Machine-learning estimates, not calculations

I41/amd WB(001) on Pm-3m Ca3PN(100) / estimated r2SCAN+rVV10 (remark: this method failed a lab check: work of separation) / work per unit area to separate the interface into two free surfaces 1.9 J/m^2
Mo-terminated Mo3Si (001)–Al (001) interface / estimated r2SCAN+rVV10 (remark: this method has passed no lab check, and failed one on pairs that react) / reversible work per unit area to separate the interface into two free surfaces 3.8 J/m^2